Estimated by a model fitted to DFT

With surrogate HSE, we obtain for Be on Hf's site next to Y on Hf's site in HfO2 (Pca21) a pairing energy (Be_Hf^• + Y_Hf^× -> (Be_Hf–Y_Hf)^•, positive if bound) of 1.3 eV.
Calculations on a nearest-neighbor V_In–Ni_i pair in InP with ML-HSE yield a pairing energy (V_In^× + Ni_i^× -> (V_In–Ni_i)^×, positive if bound) of 1.79 eV.
With ML-HSE, we obtain for interstitial H next to interstitial K in Cu2O (Pn-3m) a pairing energy (H_i′ + K_i^• -> (H_i–K_i)^×, positive if bound) of 0.87 eV.
With ML-HSE, we obtain for a nearest-neighbor Ga_Zn–Hf_Zn pair in ZnSe a pairing energy (Ga_Zn^• + Hf_Zn^•• -> (Ga_Zn–Hf_Zn)^•••, positive if bound) of -0.56 eV.